Formula; Space group; Case; Theory; Remark; Result
Hf₂Cr₃Mn; R-3m; -; ML-r2SCAN; -; plasma frequency 2.9 eV
Zn(0001)/1L Sb₂Te₃ junction; -; -; ML-r2SCAN+rVV10; -; unrelaxed work of separation 0.5 J/m²
MnCaO₂; P3; -; ML-r2SCAN; without LO-TO splitting; highest zone-center phonon 560 cm-1
YZr₄Sc₃O₁₄; Immm; -; ML-r2SCAN; -; electron effective mass 1.0 m_e
CaMg₄Te₅(0001) surface; P6₃/mmc; from the bulk band edges; ML-HSE06; -; ionization potential 5.3 eV
LaSc₃Al₈(01-13) surface; P3m1; -; an ML model of the study of adsorption in HSE06 (starting from r2SCAN+rVV10's structures); -; adsorption energy of S by HSE06 -2.8 eV
Ba₁₆Th₃CuTe₃Pb₂O₃₂; P-1; -; ML-r2SCAN0; -; formation energy -2.7 eV/atom
silicon nitride (Si₃N₄); Pnma; (001) facet; ML-r2SCAN; -; ionization potential 6.4 eV
Zn2Si4AgIr3Pt6; Cmmm; -; ML-r2SCAN; -; formation energy -0.6 eV/atom
a-AlSiOxNy (Al:Si = 67:33, O:N = 64:36); -; -; ML-HSE06; a learned potential made the glass; predicted gap with tail states 4.2 eV
In₄Ge₃CN₈F₄; P-1; -; ML-HSE06; -; electronic permittivity 4.2
Sb(0001)/1L SnS junction; -; -; ML-r2SCAN+rVV10; -; unrelaxed work of separation 0.3 J/m²